Surrogate-model predictions

hexagonal VP (10-10) grown on TiO2 (110) (P4_2/mnm) by ML-predicted r²SCAN+rVV10 (remark: this method failed a lab check: work of separation) -> W_sep 0.68 J m-2
β-W (111) grown on AlB2-type YbSi2 (11-20) by ML-predicted r²SCAN+rVV10 -> W_sep 4.36 J m-2
cubic PbTiO3 (100) grown on rhombohedral LaAlO3 (0001) by ML-predicted r²SCAN+rVV10 -> W_sep 1.22 J m-2
P63/mmc Ti2InN(0001) on P21/c NdS2(100) by ML-predicted r²SCAN+rVV10 (remark: this method failed a lab check: work of separation) -> W_sep 2.61 J m-2
Pm-3m CoAl(100) on Pm-3m BaSnO3(100) by ML-predicted r²SCAN+rVV10 (remark: this method failed a lab check: work of separation) -> W_sep 3.68 J m-2
CuAu (101) coating on Ti5Si3 (10−10) by ML-predicted r²SCAN+rVV10 (remark: this method has passed no lab check, and failed one on pairs that react) -> W_sep 3.44 J m-2
fcc Al (111) grown on monoclinic NiPS3 (001) by ML-predicted r²SCAN+rVV10 (remark: this method failed a lab check: work of separation) -> W_sep 0.47 J m-2
fcc Al (100) grown on perovskite Ti3AlC (100) by ML-predicted r²SCAN+rVV10 -> W_sep 2.71 J m-2
orthorhombic TiGe2 (001) grown on orthorhombic Si2N2O (010) by ML-predicted r²SCAN+rVV10 (remark: this method failed a lab check: work of separation) -> W_sep 2.05 J m-2
bcc Nb (110) grown on hexagonal CuS (0001) by ML-predicted r²SCAN+rVV10 -> W_sep 4.22 J m-2
Ni (001) coating on Na2O (110) by ML-predicted r²SCAN+rVV10 (remark: this method failed a lab check: a work of adhesion's change between two substrates) -> W_sep 1.41 J m-2
orthorhombic PdSe2 (001) grown on orthorhombic K2PtS2 (011) by ML-predicted r²SCAN+rVV10 -> W_sep 0.43 J m-2
cubic Cs2PtCl6 (110) grown on cubic K2PtCl6 (110) by ML-predicted r²SCAN+rVV10 -> W_sep 0.3 J m-2
Im-3m V(100) on Cmmm Ta5B6(111) by ML-predicted r²SCAN+rVV10 -> W_sep 4.73 J m-2
antifluorite Mg2Si (110) grown on orthorhombic Mg2SiO4 (100) by ML-predicted r²SCAN+rVV10 -> W_sep 0.83 J m-2
tetragonal W5Si3 (101) grown on orthorhombic Fe3Al2Si4 (010) by ML-predicted r²SCAN+rVV10 -> W_sep 3.79 J m-2
P6/mmm YGa2(10-11) on Pnma PtSi(101) by ML-predicted r²SCAN+rVV10 -> W_sep 2.48 J m-2
rhombohedral MgAl2Se4 (0001) grown on cubic BeS (110) by ML-predicted r²SCAN+rVV10 -> W_sep 0.22 J m-2
bcc Na (110) grown on tetragonal HfO2 (001) by ML-predicted r²SCAN+rVV10 (remark: this method failed a lab check: work of separation) -> W_sep 0.87 J m-2
hexagonal Ru (0001) grown on cubic Ge (111) by ML-predicted r²SCAN+rVV10 (remark: this method failed a lab check: work of separation) -> W_sep 3.14 J m-2
rock-salt KF (100) grown on monoclinic In2Ge2O7 (010) by ML-predicted r²SCAN+rVV10 -> W_sep 0.75 J m-2
C49 ZrSi2 (010) grown on cubic BaF2 (110) by ML-predicted r²SCAN+rVV10 (remark: this method failed a lab check: work of separation) -> W_sep 0.76 J m-2
γ-Sr2GeSe4 (100) grown on orthorhombic Ag2BaSnS4 (001) by ML-predicted r²SCAN+rVV10 -> W_sep 0.43 J m-2
monoclinic Bi2In4S9 (001) grown on tetragonal ZnSiAs2 (110) by ML-predicted r²SCAN+rVV10 -> W_sep 1.03 J m-2